# Estimates from a network trained on simulations for possibly hypothetical materials

| Crystal | Symmetry | System | Functional | Remark | Result |
|---|---|---|---|---|---|
| MgTa2N4 | Pnma | (001) surface, from the bulk band edges | ML-r2SCAN | - | valence band maximum below the vacuum level 5.82 eV |
| Cs12Mg11GeAs12Se36(0 0 1) slab | Cm | - | ML-r2SCAN | - | surface energy per unit area 0.17 J m⁻² |
| RbLaS2(0001)/CuGaS2(101) interface | - | - | ML-r2SCAN+rVV10 with HSE06 band edges | - | valence band offset ΔE_v (positive if lower in the substrate) 1.72 eV |
| amorphous Si41B25Ta21Zr13 oxide | - | - | ML-r2SCAN+rVV10 | a learned potential made the glass | mass density 3.77 g/cm³ |